Values estimated by a neural network for materials that may not exist (not calculations).

According to ML-r2SCAN meta-GGA, monoclinic Y6C2PSe3 in C2/m has a B_0 of 96 GPa. According to ML-r2SCAN meta-GGA, hexagonal Al2CrHf6 in P-62m has a B_0 of 111 GPa. At the ML-r²SCAN+U level, orthorhombic VHgCoO4 in Cmcm shows a B_0 of 89 GPa. At the ML-r2SCAN meta-GGA level, YAu4GaAl2 in R-3m shows a B_0 of 108 GPa. At the ML-r2SCAN meta-GGA level, rhombohedral TaSc3C2Si2 in R-3m shows a B_0 of 142 GPa. At the ML-r2SCAN meta-GGA level, monoclinic Rh5Fe9Al3Hf in C2/m shows a B_0 of 180 GPa. According to ML-r2SCAN meta-GGA, trigonal ordered Sr0.5Ca0.5MgGe in P-3m1 has a B_0 of 43.2 GPa. At the ML-r²SCAN+U level, orthorhombic ZnMn2ErPo6 in Cmm2 shows a B_0 of 30.0 GPa.